Estimates from a network trained on simulations for possibly hypothetical materials:

formula & symmetry & case & theory & remark & result \\
\hline
junction between GaAs₀.₆₂₅P₀.₁₂₅Sb₀.₂₅ and In₀.₅Al₀.₁₈₇₅Ga₀.₃₁₂₅As₀.₅₆₂₅P₀.₄₃₇₅, pseudomorphic on GaAs(110) & - & - & ML-HSE06 with spin–orbit coupling & this method failed a lab check & barrier height for electrons going from GaAs₀.₆₂₅P₀.₁₂₅Sb₀.₂₅ to In₀.₅Al₀.₁₈₇₅Ga₀.₃₁₂₅As₀.₅₆₂₅P₀.₄₃₇₅ -0.07 eV \\
sulphur dioxide & P4₂/mbc & (201) facet, from the bulk band edges & ML-r2SCAN+rVV10 & - & ionization potential 8.04 eV \\
Mg₃Sb₂S & P6̄m2 & - & ML-DFT (r2SCAN) & - & intrinsic resistivity at 300 K 34.9 uOhm cm \\
junction between β-Al₁.₂₅Ga₀.₇₅O₃ and β-Ga₂O₃, pseudomorphic on β-Al₀.₇₅In₀.₂₅GaO₃(010) & - & - & an ML model of a dielectric-dependent hybrid with spin–orbit coupling & this method failed a lab check & barrier height for electrons going from β-Al₁.₂₅Ga₀.₇₅O₃ to β-Ga₂O₃ -1.29 eV \\
Ti₃Pd₅ on top of AlN(0001) & - & - & ML-DFT (r2SCAN) & - & γ_int 1.98 J m⁻² \\
DyY₉Ho₂O₁₈ & Ia3̄ & - & ML-r2SCAN+rVV10 & - & m_e* 0.57 m0 \\
La₃UO₇ & Imm2 & - & ML-hybrid DFT (HSE06) & - & estimated band gap E_g 3.30 eV \\
CsBiTeO₆ & P312 & - & ML-DFT (r2SCAN) & - & hole effective mass m_h* 10.4 m0 \\
potassium hydrogen sulfate & P2₁/c & - & ML-DFT (r2SCAN) & - & ion-clamped dielectric constant 2.17 \\
Sr2CuSi2O7 & I4/mmm & - & ML-hybrid DFT (HSE06) & - & ion-clamped dielectric constant 2.92 \\
AlMoO3 & R-3 & (21-34) surface, from the bulk band edges & ML-hybrid DFT (HSE06) & - & ionization potential 5.70 eV \\
junction between KNbO₃ and PbZr₀.₇₅Sn₀.₂₅O₃, pseudomorphic on YLuO₃(001) & - & - & an ML model of a dielectric-dependent hybrid with spin–orbit coupling & this method failed a lab check & barrier height for holes going from KNbO₃ to PbZr₀.₇₅Sn₀.₂₅O₃ -0.54 eV \\
K₃RbCo₂S₄ & P1 & - & ML-hybrid DFT (HSE06) & - & ion-clamped dielectric constant 3.84 \\
AcAl₃ & P6₃/mmc & (101̄2) facet & ML-DFT (r2SCAN) & - & surface formation energy 1.07 J m⁻² \\
AgCrS₄ & P2/m & temperature: 300 K & ML-DFT (r2SCAN) & - & isotopically pure κ_ph 13.0 W/m-K \\
Tl₂Zr(BO₃)₂ & R3̄m & - & ML-hybrid DFT (HSE06) & - & estimated band gap E_g 4.47 eV \\